Machine-learning estimates, not calculations

δ-TaNi3(010) covered by cubic ErSb(100) / estimated r2SCAN+rVV10 / ideal work of separation 3.3 J/m^2
orthorhombic CuTe(001) covered by hexagonal VP(10-10) / estimated r2SCAN+rVV10 / ideal work of separation 0.5 J/m^2
cubic TbNiSb(110) covered by tetragonal WB(001) / estimated r2SCAN+rVV10 (remark: this method failed a lab check: work of separation) / ideal work of separation 2.8 J/m^2
A15 W(100) covered by cubic SrHg(110) / estimated r2SCAN+rVV10 / ideal work of separation 2.4 J/m^2
corundum-type Cr2O3(0001) covered by trigonal Se(10-10) / estimated r2SCAN+rVV10 / ideal work of separation 0.6 J/m^2
cubic ZnTe(111)A covered by cubic GaSb(111)A / estimated r2SCAN+rVV10 / ideal work of separation 0.9 J/m^2
monoclinic Ta2Te3(20-1) covered by orthorhombic NiGe(001) / estimated r2SCAN+rVV10 / ideal work of separation 0.7 J/m^2
Ir(001) on Hf-terminated SrHfO3(101) (orthorhombic perovskite type) / estimated r2SCAN+rVV10 (remark: this method failed a lab check: a work of adhesion's change between two substrates) / ideal work of separation 1.9 J/m^2
Fm-3m Al(111) on P4132 Nb3Al2C(100) / estimated r2SCAN+rVV10 / ideal work of separation 3.3 J/m^2
Ga(010) on Ta2Si(112) (CuAl2 structure) / estimated r2SCAN+rVV10 (remark: this method has passed no lab check, and failed one on pairs that react) / ideal work of separation 2.9 J/m^2
hexagonal NiAs(10-10) covered by rutile-type RuO2(100) / estimated r2SCAN+rVV10 / ideal work of separation 1.2 J/m^2
cubic PtAl(111) covered by D03 Fe3Si(111) / estimated r2SCAN+rVV10 / ideal work of separation 4.9 J/m^2
Cu3Au(111) on La-terminated La2SiO5(010) (X1 oxyorthosilicate type) / estimated r2SCAN+rVV10 (remark: this method failed a lab check: a work of adhesion's change between two substrates) / ideal work of separation 0.9 J/m^2
cubic VH2(111) covered by cubic Cu3Au(100) / estimated r2SCAN+rVV10 / ideal work of separation 2.6 J/m^2
P63/mmc Ta3AlC2(0001) on Fm-3m CaF2(110) / estimated r2SCAN+rVV10 (remark: this method failed a lab check: work of separation) / ideal work of separation 0.8 J/m^2
Pm-3m LaB6(111) on Pm-3m BaSnO3(100) / estimated r2SCAN+rVV10 (remark: this method failed a lab check: work of separation) / ideal work of separation 1.7 J/m^2